A machine-learned model estimated all of the following values to approximate the stated functional; they are not calculations or measurements. Some random noise has been added.

The ML-HSE06 result for the pair binding energy (neutral charge states, negative if unbound) of the first-neighbour pair formed by substitutional Si on the Ge site and a single Hf atom replacing Ge in quartz-type GeO2 is 0.5 eV.
Result for Sn at a site normally held by Ge at the interface of Ge(110) with an overlayer of GdSi (FeB type) (remark: an idealized interface), ML-r2SCAN level, best-site segregation energy (interface minus semiconductor interior): -0.4 eV.
The neutral binding energy (referenced to the two isolated neutral defects, positive if pairing is favoured) that ML-HSE06 assigns to Zr occupying one Ge site directly beside a vacancy on the Ge sublattice in GeO2 (P42/mnm) is 0.3 eV.
Based on ML-HSE06, the pair binding energy for a single Pd interstitial with Sn occupying one Si site as its nearest neighbour in SiGe, ordered as zinc blende (the real alloy is random) (remark: all defects neutral) is estimated at 0.4 eV.
The ML-r2SCAN prediction for the work of separation of an overlayer of Cu(111) on ZrO2(101) (tetragonal zirconia structure) with 6.6e14 O atoms per square centimetre at the buried interface (remark: not checked against measurements) is 1.2 J/m2.
The ML-HSE06 number for the defect-pair binding energy of a pair of adjacent defects in diamond comprising one Zn atom in an interstitial position and Pt occupying one C site (remark: all defects neutral) is 3.5 eV.
Method: ML-HSE06; property: pair binding energy; structure: an extra C atom between lattice sites with a single Hf atom replacing Si as its nearest neighbour in silicon (remark: all defects neutral); value: about 2.0 eV.
Density functional theory with ML-HSE06 puts the trap binding energy (last interstitial only, all species neutral, positive if trapped) for a vacancy whose nearest neighbours include one Zn in silicon with interstitial B attached at 6.39 eV.
The ML-r2SCAN value of the bulk-to-interface transfer energy (dopant energy at the best interface site minus that in the semiconductor) for an interface between Tl (hcp) and SiGe(110) containing interstitial B (remark: an idealized interface) is -2.00 eV.
